Estimates for ideal, clean interfaces

Formula  Theory  Remark  Result
SnF$_3$ (100) (Fm$\bar{3}$m)/PbBrF (001) (P4/nmm) stack  ML-estimated r²SCAN+rVV10  -  ideal work of separation (W$_{sep}$) 0.32 J m⁻²
Ba (110)/α-MoB-structured WB (110)  ML-estimated r²SCAN+rVV10  this method has passed no lab check, and failed one on pairs that react  separation work 2 J m⁻²
YbSi$_2$ (11$\bar{2}$0) (P6/mmm)/GaAs (111)B (F$\bar{4}$3m) stack  ML-estimated r²SCAN+rVV10  this method failed a lab check: work of separation  ideal work of separation (W$_{sep}$) 1.61 J m⁻²
P-3m1 PtSe2(0001) on R-3m SrSn2As2(0001)  ML-estimated r²SCAN+rVV10  -  ideal work of separation (W$_{sep}$) 0.38 J m⁻²
W (110) (Im$\bar{3}$m)/CaPdF$_6$ (01$\bar{1}$2) (R$\bar{3}$) stack  ML-estimated r²SCAN+rVV10  this method failed a lab check: work of separation  ideal work of separation (W$_{sep}$) 3.6 J m⁻²
LaMg$_3$ (100) (Fm$\bar{3}$m)/LaNi$_2$ (100) (Fd$\bar{3}$m) stack  ML-estimated r²SCAN+rVV10  -  ideal work of separation (W$_{sep}$) 2.43 J m⁻²
InBi (102) (P4/nmm)/VH$_2$ (110) (Fm$\bar{3}$m) stack  ML-estimated r²SCAN+rVV10  -  ideal work of separation (W$_{sep}$) 1.06 J m⁻²
Pd(001) on LaGaO3(120) (orthorhombic perovskite structure)  ML-estimated r²SCAN+rVV10  this method failed a lab check: a work of adhesion's change between two substrates  separation work 1.42 J m⁻²
NdSe$_2$ (100) (P2$_1$/c)/Sr$_3$Ti$_2$O$_7$ (001) (I4/mmm) stack  ML-estimated r²SCAN+rVV10  -  ideal work of separation (W$_{sep}$) 0.6 J m⁻²
P42/mnm SnO2(100) on P213 RuSi(100)  ML-estimated r²SCAN+rVV10  -  ideal work of separation (W$_{sep}$) 1.9 J m⁻²
YSi$_2$ (10$\bar{1}$0) (P6/mmm)/YSi (001) (Cmcm) stack  ML-estimated r²SCAN+rVV10  -  ideal work of separation (W$_{sep}$) 1.84 J m⁻²
Pm-3m ErMg(111) on I4/mmm SrGa4(112)  ML-estimated r²SCAN+rVV10  -  ideal work of separation (W$_{sep}$) 2.16 J m⁻²
AgMg (110)/Pt-terminated delafossite-structured PtCoO$_2$ (0001)  ML-estimated r²SCAN+rVV10  this method has passed no lab check, and failed one on pairs that react  separation work 4.3 J m⁻²
RhTe (10$\bar{1}$0) (P6$_3$/mmc)/ZrRh$_3$ (100) (Pm$\bar{3}$m) stack  ML-estimated r²SCAN+rVV10  -  ideal work of separation (W$_{sep}$) 2.81 J m⁻²
NdPt$_2$ (110) (Fd$\bar{3}$m)/Cu$_3$NbS$_4$ (110) (P$\bar{4}$3m) stack  ML-estimated r²SCAN+rVV10  this method failed a lab check: work of separation  ideal work of separation (W$_{sep}$) 1.77 J m⁻²
RbErS$_2$ (0001) (R$\bar{3}$m)/MgTiO$_3$ (0001) (R$\bar{3}$) stack  ML-estimated r²SCAN+rVV10  -  ideal work of separation (W$_{sep}$) 0.53 J m⁻²
ZrRu (100) (Pm$\bar{3}$m)/LaRh (001) (Cmcm) stack  ML-estimated r²SCAN+rVV10  -  ideal work of separation (W$_{sep}$) 3.23 J m⁻²
R32 Ni3S2(10-11) on I-42d AgGaS2(110)  ML-estimated r²SCAN+rVV10  this method failed a lab check: work of separation  ideal work of separation (W$_{sep}$) 0.8 J m⁻²
Pd$_{20}$Te$_7$ (11$\bar{2}$0) (R$\bar{3}$)/ZrGe (001) (Pnma) stack  ML-estimated r²SCAN+rVV10  -  ideal work of separation (W$_{sep}$) 2.72 J m⁻²
P63/mmc Ru2B3(10-10) on C2/m SrBi2O4(100)  ML-estimated r²SCAN+rVV10  this method failed a lab check: work of separation  ideal work of separation (W$_{sep}$) 0.72 J m⁻²
MgAl$_2$Se$_4$ (0001) (R$\bar{3}$m)/RaF$_2$ (111) (Fm$\bar{3}$m) stack  ML-estimated r²SCAN+rVV10  -  ideal work of separation (W$_{sep}$) 0.56 J m⁻²
Fd-3m LaRu2(100) on P21/m HfSe3(001)  ML-estimated r²SCAN+rVV10  this method failed a lab check: work of separation  ideal work of separation (W$_{sep}$) 1.82 J m⁻²
Pt$_3$Ge (112) (I4/mcm)/Si (110) (Fd$\bar{3}$m) stack  ML-estimated r²SCAN+rVV10  this method failed a lab check: work of separation  ideal work of separation (W$_{sep}$) 3.51 J m⁻²
Cmcm ScGe(111) on Cmcm FeAl6(100)  ML-estimated r²SCAN+rVV10  -  ideal work of separation (W$_{sep}$) 1.98 J m⁻²